formula; space group; system; method; remark; result
ordered Rb0.5Cs0.5AlCl4; R-3; -; ML-HSE06; -; predicted VBM–CBM gap 6.96 eV
CoHf4(PO4)6; R-3; -; ML-HSE06; -; predicted VBM–CBM gap 5.07 eV
H12C5N2O5; Cmm2; -; ML-r²SCAN; -; direction-averaged coefficient of linear thermal expansion (CLTE) at 300 K 19.5 10⁻⁶/K
LiTiZn2; Fm-3m; (221) surface; ML-PBEsol; -; work function Φ 3.79 eV
Nb2AlGa2Si; P3112; -; ML-r²SCAN; -; ΔEf -0.43 eV per atom
KH6SO6F; R3; -; ML-r2SCAN and r2SCAN+rVV10; -; static relative permittivity 5.00
amorphous As40Ge32Te28; -; -; ML-r2SCAN with HSE06's shift; "a learned potential made the glass; this method failed a lab check"; predicted Tauc gap 0.50 eV
S87Mg13 glass; -; -; ML-r2SCAN+D3; a learned potential made the glass; energy of formation (E_form) -0.23 eV per atom
amorphous Se56K39Ta5 oxide; -; -; ML-r2SCAN+rVV10; a learned potential made the glass; Young's modulus (Y) 26.3 GPa
β-Al0.75In0.5Ga0.75O3/β-Ga2O3 on β-Al1.5In0.25Ga0.25O3(010); -; -; an ML model of a dielectric-dependent hybrid+SOC; this method failed a lab check; CBO (β-Ga2O3 − β-Al0.75In0.5Ga0.75O3) 0.11 eV
amorphous Y51Hf49 oxide; -; -; ML-r2SCAN with HSE06's shift; "a learned potential made the glass; this method failed a lab check"; predicted Tauc gap 5.49 eV
ordered Mg0.5Zn0.5Te0.5Se0.5; R3m; H_i center; an ML model of the study of a defect (r2SCAN, against HSE06's band edges); further charges may be stable; defect formation energy at mid-gap under the most favorable growth conditions 1.77 eV
CsAu2In3; P-3m1; (10-10) slab; ML-r²SCAN; -; work function Φ 2.88 eV
Pb6(Te2O6)(TeO3)2F4; C2/m; -; ML-r²SCAN; -; conduction-band effective mass 0.76 mₑ
Sr3CdO4; P4/mmm; -; ML-r²SCAN; -; static relative permittivity 23.5
NiAu2Bi; Pmmn; -; ML-r²SCAN; -; bulk modulus 107 GPa